Ba2V2O7 [P-1], N on O's site / an ML model of the study of a defect (r2SCAN, against HSE06's band edges) (remark: further charges may be stable) / defect's formation energy in mid-gap, under the growth that favours it 2.6 eV
Zn23Sc6 [No. 225] / ML-r2SCAN / shear modulus 51 GPa
Au4Ru2CuAl4Sm [No. 139] / ML-r2SCAN / plasma frequency 4.2 eV
β-Al0.75In0.5Ga0.75O3/β-Al1.25Ga0.75O3 on β-In0.25Ga1.75O3(010) / an ML model of a dielectric-dependent hybrid+SOC (remark: this method failed a lab check) / electron barrier from the first layer into the second 1.2 eV
TaNa2RbSe4 [No. 121] / ML-HSE06 / predicted band gap 2.9 eV
hexagonal Ho(10-10) contact to tetragonal Na2HgO2(001) / ML-r2SCAN+rVV10 with HSE06 band edges (remark: this method failed a lab check; 4f levels left out) / electron barrier 0.9 eV
Zn0.125Mg0.875S0.5Se0.5/GaAs0.8125P0.1875 on GaAs(001) / ML-HSE06+SOC (remark: this method failed a lab check) / hole barrier from the first layer into the second -1.9 eV
cadmium pyrotantalate [No. 15] / ML-HSE06 / electronic permittivity 3.7